Machine-learning estimates, not calculations

Q: What does surrogate HSE06 hybrid DFT give for the S-Na pair (SO–NaTi) in rutile TiO2 (P42/mnm, no. 136) (remark: shallow levels aren't counted)?
A: The (3+/1+) transition level above the valence band is 1.41 eV.

Task: estimate the ML-estimated HSE06 hybrid DFT result for migration of the Te_Se–V_Se pair in zinc blende ZnSe (+2 charge state).
Answer: migration barrier 1.89 eV

Task: estimate the estimated HSE06 hybrid DFT result for the vacancy-N pair (VZr–NO) in monoclinic HfZrO4 (Pc, no. 7) (an ordered alloy).
Answer: association energy (> 0 is attractive) for N_O¹⁻ + V_Zr⁴⁻ ⇌ (N_O-V_Zr)⁵⁻ -0.67 eV

Q: What does ML-predicted HSE06 hybrid DFT give for the La-As pair (LaZr–AsZr) in monoclinic ZrO2?
A: The association energy (> 0 is attractive) for As_Zr¹⁺ + La_Zr⁰ ⇌ (As_Zr-La_Zr)¹⁺ is 0.77 eV.

Q: What does estimated HSE06 hybrid DFT give for the Hf-B pair (HfSi–BSi) in quartz (SiO2) (P3221, no. 154)?
A: The association energy (> 0 is attractive) for B_Si¹⁺ + Hf_Si⁰ ⇌ (B_Si-Hf_Si)¹⁺ is 0.59 eV.

Task: estimate the estimated r2SCAN meta-GGA result for migration of the Ca_Ta–V_Ta pair in rock salt TaC.
Answer: migration barrier 4.92 eV

Task: estimate the ML-estimated HSE06 hybrid DFT result for Hf on W's site next to a vacancy of Se in 2H-WSe2 (P63/mmc).
Answer: association energy (> 0 is attractive) for p-type limit, EF = Ev 0.44 eV

Q: What does estimated HSE06 hybrid DFT give for the In-F pair (InBe–FO) in wurtzite BeO (remark: shallow levels aren't counted)?
A: The (2+/0) transition level below the conduction band is 3.98 eV.

Q: What does ML-HSE06 hybrid DFT give for the vanadium interstitial neighboring Be incorporated on the Al sublattice in α-Al2O3?
A: The association energy (> 0 is attractive) for neutral defects is 6.33 eV.

Task: estimate the ML-HSE06 hybrid DFT result for I migration by the vacancy mechanism in SnO2 (P42/mnm) (rutile, on O's site, paired with a vacancy of O, charge +1).
Answer: migration barrier 3.12 eV

Task: estimate the ML-estimated HSE06 hybrid DFT result for the Sr-Mn pair (SrHf–MnHf) in baddeleyite-type HfO2 (remark: shallow levels aren't counted).
Answer: (3-/4-) transition level above the valence band 3.53 eV

Q: What does estimated HSE06 hybrid DFT give for the Sc-Fe pair (ScGe–FeGe) in quartz-type GeO2 (remark: shallow levels aren't counted)?
A: The (1-/2-) double acceptor level above the valence band is 4.09 eV.

Q: What does estimated HSE06 hybrid DFT give for the Li-Be pair (Li_i–Be_i) in A-type La2O3 (remark: shallow levels aren't counted)?
A: The (1+/1-) transition level above the valence band is 5.04 eV.

Q: What does estimated HSE06 hybrid DFT give for the Ca-C pair (CaSi–CSi) in β-Si3N4 (remark: shallow levels aren't counted)?
A: The (0/1-) acceptor level above the valence band is 1.48 eV.

Q: What does ML-estimated HSE06 hybrid DFT give for Bi on Si's site next to interstitial Mn in diamond cubic Si (Fd-3m)?
A: The association energy (> 0 is attractive) for Bi_Si¹⁺ + Mn_i⁰ ⇌ (Bi_Si-Mn_i)¹⁺ is 0.17 eV.

Task: estimate the ML-predicted HSE06 hybrid DFT result for Al on Mg's site next to Te on O's site in MgO (Fm-3m).
Answer: association energy (> 0 is attractive) for Al_Mg¹⁺ + Te_O⁴⁺ ⇌ (Al_Mg-Te_O)⁵⁺ -0.87 eV

Task: estimate the ML-HSE06 hybrid DFT result for interstitial Be next to interstitial Cl in h-BN (P63/mmc) (remark: shallow levels aren't counted).
Answer: (1+/1-) transition level above the valence band 4.58 eV

Q: What does ML-estimated HSE06 hybrid DFT give for the Ga-Fe pair (GaO–FeIn) in monoclinic InGaZnO4 (P2/m, no. 10) (an ordered alloy)?
A: The association energy (> 0 is attractive) for Fe_In⁰ + Ga_O¹⁻ ⇌ (Fe_In-Ga_O)¹⁻ is 1.07 eV.

Task: estimate the estimated r2SCAN meta-GGA result for Co_i migration in 4H-SiC (+1 charge state).
Answer: migration barrier 2.16 eV

Task: estimate the ML-estimated HSE06 hybrid DFT result for the S-F pair (SAs–FAs) in zinc blende AlAs.
Answer: association energy (> 0 is attractive) for F_As⁰ + S_As¹⁺ ⇌ (F_As-S_As)¹⁺ 0.54 eV

Q: What does ML-HSE06 hybrid DFT give for B on Al's site next to interstitial Cl in wurtzite AlN (P63mc)?
A: The association energy (> 0 is attractive) for B_Al⁰ + Cl_i¹⁺ ⇌ (B_Al-Cl_i)¹⁺ is 1.33 eV.

Q: What does surrogate HSE06 hybrid DFT give for Ga on C's site next to interstitial C in C (Fd-3m) (remark: shallow levels aren't counted)?
A: The (3+/2+) triple donor level above the valence band is 0.17 eV.

Task: estimate the surrogate HSE06 hybrid DFT result for the vacancy-Al pair (VHf–AlSi) in tetragonal HfSiO4 (I41/amd, no. 141).
Answer: association energy (> 0 is attractive) for Al_Si¹⁻ + V_Hf⁰ ⇌ (Al_Si-V_Hf)¹⁻ 0.43 eV

Task: estimate the ML-estimated HSE06 hybrid DFT result for the Re-Ca pair (ReGa–CaGa) in β-Ga2O3 (remark: shallow levels aren't counted).
Answer: (0/1-) acceptor level below the conduction band 0.19 eV